Estimates, from a fitted model

For each compound: ML-estimated band gap [eV]; ML-estimated bulk modulus [GPa]; ML-estimated thermal conductivity [W/(m K)]; ML-estimated Debye θ [K]
EuCd1.3Zn0.7P2 is 1.28, 60, 2.9, 276
VO0.9F0.1 (R-3m) is 0.70, 180, 7.0, 578
Ba0.98Ca0.02PF7 (P21/m) is 10.34, 38, 1.5, 286
Ba2Ti4H2O9 is 1.40, 90, 2.1, 417
MnGa2PbS5 is 2.37, 41, 1.2, 246
CsBr0.7Cl0.3 is 7.18, 17, 0.72, 152
KGaS2O6 is 5.63, 32, 2.3, 338
Nd2Se3O12 is 4.83, 63, 2.1, 316
In0.18Ga0.82NO0.05 is 2.68, 180, 22, 554
LiTiAg3S4 is 2.07, 41, 0.76, 212
lithium lanthanum orthosilicate (LiLaSiO4) (Pna21) is 7.13, 110, 2.9, 513
Ca2ZnWO6 is 3.61, 150, 2.4, 436
Nd(CuO)3 is 2.24, 100, 1.4, 302
Ti0.7Zr0.3O2 is 3.46, 170, 3.4, 617
Sr2SO3F2 is 6.07, 57, 1.7, 332
Cd2SeCrO7 is 2.95, 79, 2.1, 311
CdSe0.96S0.04 is 1.74, 53, 4.8, 183
Ga0.0009Si0.046Sn0.0081Ge0.945 is 0.71, 73, 11, 360
K2SbIrS5 is 1.61, 25, 1.4, 203
olivine-type sodium lutetium germanate is 5.15, 100, 3.9, 395
Cr2InS4Br (C2/m) is 1.35, 53, 1.7, 275
PbICl (Pnma) is 3.16, 26, 0.49, 122
Ba0.41Sr0.59O is 4.86, 80, 2.6, 352
K3As0.9Na0.1 is 1.07, 14, 0.9, 185